Calculated results with some random noise added

| Formula | System | Theory | Remark | Binding energy (positive if they attract) (Fermi level at the conduction band's bottom) [eV] |
|---|---|---|---|---|
| m-ZrO2 | Si_{Zr}–Ga_{Zr} | approximate DFT-HSE06 | some electrons of Ga_Zr–Si_Zr(-3) may be the host's own; the host may rearrange around Ga_Zr–Si_Zr(-3); some electrons of Si_Zr(-2) may be the host's own | -0.12 |